Q: What does ML-DFT (r2SCAN) give for TiZn2O4 [P21]?
A: The hole effective mass m_p* is 3.23 m_e.

Q: What does ML-DFT (r2SCAN) give for BaZn3Si4O11 [Imm2]?
A: The hole effective mass m_p* is 5.0 m_e.

Q: What does ML-DFT (r2SCAN) give for Ra3Sc2UO9 [P-3m1]?
A: The hole effective mass m_p* is 2.10 m_e.

Q: What does ML-r2SCAN+rVV10 give for Cs3Ge3H19C10Br4 [P-3]?
A: The hole effective mass m_p* is 3.6 m_e.

Q: What does ML-DFT (r2SCAN) give for NaBiMoO4(CrO4) [I-4]?
A: The hole effective mass m_p* is 2.19 m_e.

Q: What does ML-r2SCAN+rVV10, averaged at 300 K give for Ca2BaS3 [P-3m1]?
A: The average effective mass of holes is 0.91 m_e.

Q: What does ML-r2SCAN+U+rVV10 give for Cs4Li2Mn2V3Cl18 [P2]?
A: The hole effective mass m_p* is 16.2 m_e.

Task: estimate the ML-r2SCAN+U result for Cu2TiSi4O12 [C2/m].
Answer: hole effective mass m_p* 9.4 m_e

Q: What does ML-HSE06 with spin-orbit coupling where it matters, averaged at 300 K, over all directions give for BeCd3Bi2Te5S5 [P-1]?
A: The direction-averaged hole mass from HSE06 is 0.47 m_e.

Q: What does ML-r2SCAN+rVV10 give for SnS2Br6 [P-1]?
A: The hole effective mass m_p* is 3.14 m_e.

Q: What does ML-DFT (r2SCAN) give for Ba2P6O17 [P21/c]?
A: The hole effective mass m_p* is 24.5 m_e.

Q: What does ML-DFT (r2SCAN) give for SrGe2O3S2 [P21/c]?
A: The hole effective mass m_p* is 4.4 m_e.

Task: estimate the ML-r2SCAN+U result for TlSr2CoO5 [P42/m].
Answer: hole effective mass m_p* 3.06 m_e

Q: What does ML-r2SCAN+U give for BaSbF5 [P212121]?
A: The hole effective mass m_p* is 6.8 m_e.

Q: What does ML-r2SCAN+rVV10 give for C10H8N6O7 [P-1]?
A: The hole effective mass m_p* is 9.1 m_e.

Q: What does ML-r2SCAN+rVV10 give for Tl3Y2LaS6 [C2/m]?
A: The hole effective mass m_p* is 0.39 m_e.

Task: estimate the ML-DFT (r2SCAN) result for NaSbS2 [R-3].
Answer: hole effective mass m_p* 1.39 m_e

Task: estimate the ML-r2SCAN+rVV10 result for NaGdSe2 [R-3m].
Answer: hole effective mass m_p* 0.92 m_e

Q: What does ML-r2SCAN+U+rVV10 give for MnFe2Cl8 [C2/m]?
A: The hole effective mass m_p* is 10.0 m_e.

Q: What does ML-DFT (r2SCAN) give for NaMg3SbO6 [C2]?
A: The hole effective mass m_p* is 5.2 m_e.

Task: estimate the ML-r2SCAN+rVV10 result for IrAsTe3F6 [C2/m].
Answer: hole effective mass m_p* 1.22 m_e

Task: estimate the ML-r2SCAN+rVV10 result for SnH2Se [C2/m].
Answer: hole effective mass m_p* 0.55 m_e

Q: What does ML-r2SCAN+U give for K2Mn(SeO4)2·2H2O [P21/c]?
A: The hole effective mass m_p* is 24.3 m_e.

Task: estimate the ML-DFT (r2SCAN) result for KLiY2F8 [Cmcm].
Answer: hole effective mass m_p* 8.7 m_e